Estimated by a model fitted to DFT

crystal & method & ideal work of separation (W$_{sep}$) [J m-2] \\
\hline
monoclinic Ga$_{2}$O$_{3}$(100) on top of K$_{2}$O(110) & ML-predicted r2SCAN+rVV10 & 0.9 \\
Ag(110) on top of ZrN(100) & ML-predicted r2SCAN+rVV10 & 1.6 \\
Rb$_{2}$O(111) on top of SrCaGe(001) & ML-predicted r2SCAN+rVV10 & 0.77 \\
Co$_{2}$MnSi(110) on top of Pd$_{3}$Sn(110) & ML-predicted r2SCAN+rVV10 & 3.71 \\